Estimated by a model fitted to DFT

compound & system & theory & remark & result \\
\hline
wurtzite AlN & As atom occupying a N site next to a Mn interstitial & ML-predicted HSE06 & shallow levels aren't counted & ε(+3/+2) − E_V 1.03 eV \\
α-Al2O3 & As_Al-Zn_Al complex & ML-predicted HSE06 & shallow levels aren't counted & ε(+2/+1) referenced to the valence band edge 0.13 eV \\
Hf0.5Zr0.5O2 in hafnia's polar orthorhombic form, with Hf and Zr in alternate (001) planes & F on O's site next to interstitial Cu & surrogate HSE06 & shallow levels aren't counted & transition level above valence band (+3/+2) 2.11 eV \\
2H-WSe2 & substitutional Sb on the W site next to substitutional Sb on the W site & ML-estimated HSE06 & shallow levels aren't counted & energy of the -1/-2 transition above the valence band top 0.29 eV \\